Estimated by a model fitted to DFT

With estimated r²SCAN+rVV10, we obtain for hexagonal Re (10-10) grown on cubic ThN (100) a work of separation of 2.88 J/m².

Calculations on cubic HfN (100) grown on trigonal SrMg2As2 (0001) with estimated r²SCAN+rVV10 (remark: this method failed a lab check: work of separation) yield a work of separation of 1 J/m².

With estimated r²SCAN+rVV10, we obtain for tetragonal Mo3B2 (201) grown on body-centered tetragonal In (101) a work of separation of 2.38 J/m².

With estimated r²SCAN+rVV10, we obtain for hexagonal Cd (0001) grown on cubic Ta3Al2C (100) a work of separation of 2.27 J/m².